V6RuSi (R3m) by ML-r2SCAN → interband part of Im ε(ω) at a photon energy of 0.75 eV 76
K4La3Br12 (C2/m) by ML-r2SCAN+U → bandgap pressure coefficient αP -13 meV/GPa
tetragonal V2NiIr9 (P4/mmm) by ML-r2SCAN → transverse elastic wave velocity vt 3.18 km s⁻¹
triclinic Al7V24BO72 (P-1) by ML-r2SCAN → hydrostatic bulk modulus 40 GPa
orthorhombic Bi3NbO7 (C2221), 300 K by ML-r2SCAN → percent 4-phonon contribution to τ⁻¹ of heat-carrying phonons 20.7
cubic Ni5OS8 (F-43m) by ML-r2SCAN → spin polarization P at the Fermi energy 65 %
tetragonal NaTaN2 (I-42d) by ML-r2SCAN → effective mass of electrons in the (001) plane 0.72 m0
tetragonal BaOs2B2 (I4/mmm) by ML-r2SCAN → cell volume per atom 18.6 Å^3/atom
tetragonal Mg2Cu3BaMo4 (P-4m2) by ML-r2SCAN → elastic stiffness constant C11 160 GPa
Cr2TiGe (P4/mmm) by ML-r2SCAN → interband part of Im ε(ω) at a photon energy of 5 eV 10.1
tetragonal C12H16Br2O2 (I4/m) by ML-r2SCAN+rVV10 shifted to the HSE06 gap → predicted absorption onset relative to the band gap 0.096 eV
tetragonal La8Ir (I4/mmm) by ML-r2SCAN → quasi-static Q_LSPR (−ε1/ε2) at 633 nm 0.57